Machine-learning estimates, not calculations

According to estimated HSE06, the Cl_C-Sc_Si complex in 4H-SiC (remark: shallow levels aren't counted) has a ε(+2/+1) referenced to the valence band edge of 2.3 eV.
According to ML-estimated HSE06, a Ni atom occupying a Ga site next to an Y atom occupying a Ga site in β-Ga2O3 (remark: shallow levels aren't counted) has a transition level above valence band (0/-1) of 1.55 eV.
According to estimated HSE06, Hf on Ga's site next to Sn on Ga's site in wurtzite GaN (remark: shallow levels aren't counted) has a +1/0 thermodynamic level (from VBM) of 3.17 eV.
At the estimated HSE06 level, the Si_O-Cu_i pair in monoclinic HfO2 (remark: shallow levels aren't counted) shows a +3/+1 level relative to the VBM of 2.62 eV.